Within an ML model of a learned potential, Ta0.54Y0.39Si0.07O2.08 glass is found to have a specific mass of 6.09 g cm⁻³.
Within an ML model of a learned potential, amorphous Si56Y34Eu10 oxynitride with 6% N is found to have a specific mass of 3.65 g cm⁻³.
S0.54Ge0.39Si0.07 glass was studied in an ML model of a learned potential, where its specific mass equals 3.13 g cm⁻³.
Ti0.63Si0.37Ox glass was studied in an ML model of a learned potential, where its specific mass equals 3.29 g cm⁻³.
S0.33Ge0.3Si0.29Se0.08 glass was studied in an ML model of a learned potential, where its specific mass equals 3.01 g cm⁻³.
amorphous Ge22S22Sb56 was studied in an ML model of a learned potential, where its specific mass equals 5.19 g cm⁻³.
Within an ML model of a learned potential, amorphous Mg50Si50 oxynitride with 8% N is found to have a specific mass of 2.68 g cm⁻³.
silicon yttrium oxynitride glass (Si0.89Y0.11O1.274N0.448) was studied in an ML model of a learned potential, where its specific mass equals 2.80 g cm⁻³.
Within an ML model of a learned potential, AlLaOx glass (Al:La = 78:22) is found to have a specific mass of 3.88 g cm⁻³.
silicon magnesium oxynitride glass (Si0.76Mg0.24O1.557N0.135) was studied in an ML model of a learned potential, where its specific mass equals 2.44 g cm⁻³.
Within an ML model of a learned potential, Ta0.39Si0.32Sr0.29O1.9 glass is found to have a specific mass of 5.18 g cm⁻³.
Al0.53Ta0.33La0.14O1.83 glass was studied in an ML model of a learned potential, where its specific mass equals 5.50 g cm⁻³.
Within an ML model of a learned potential, Se0.61Ge0.39 glass is found to have a specific mass of 4.33 g cm⁻³.
Within an ML model of a learned potential, silicon lanthanum strontium oxynitride glass (Si0.6La0.2Sr0.2O1.236N0.309) is found to have a specific mass of 3.87 g cm⁻³.
Within an ML model of a learned potential, Si0.62La0.3Ti0.08O1.85 glass is found to have a specific mass of 3.63 g cm⁻³.
GaLaOx glass (Ga:La = 92:8) was studied in an ML model of a learned potential, where its specific mass equals 4.48 g cm⁻³.